ML-DFT-HSE06 predicts that amorphous tantalum silicon aluminum oxynitride (Ta<sub>0.48</sub>Si<sub>0.42</sub>Al<sub>0.1</sub>O<sub>1.383</sub>N<sub>0.538</sub>) (remark: a learned potential made the glass) has a predicted band gap (tail states included) of 3.41 eV.
ML-DFT-HSE06 predicts that a-Se<sub>0.91</sub>As<sub>0.09</sub> (remark: a learned potential made the glass) has a predicted bandgap without tail states of 2.19 eV.
ML-DFT-HSE06 predicts that amorphous Sb20Ge12Se68 (remark: a learned potential made the glass) has a predicted bandgap without tail states of 1.98 eV.
ML-r2SCAN+D3 gives a-Se-Si (30 at.% Si, balance Se) (remark: a learned potential made the glass) a predicted bandgap without tail states of 2.34 eV.
ML-r2SCAN+D3 gives a-Te<sub>0.43</sub>Ge<sub>0.41</sub>Se<sub>0.11</sub>As<sub>0.05</sub> (remark: a learned potential made the glass) a predicted bandgap without tail states of 1.02 eV.
ML-DFT-r2SCAN gives a-La<sub>0.58</sub>Si<sub>0.34</sub>Y<sub>0.08</sub>O<sub>1.67</sub> (remark: a learned potential made the glass) a predicted band gap (tail states included) of 4.37 eV.
ML-r2SCAN+D3 predicts that a-Te<sub>0.34</sub>Se<sub>0.28</sub>Ga<sub>0.25</sub>Sb<sub>0.13</sub> (remark: a learned potential made the glass) has a predicted bandgap without tail states of 1.37 eV.
ML-DFT-HSE06 predicts that a-Sb<sub>0.51</sub>Se<sub>0.22</sub>Si<sub>0.19</sub>Te<sub>0.08</sub> (remark: a learned potential made the glass) has a predicted bandgap without tail states of 1.40 eV.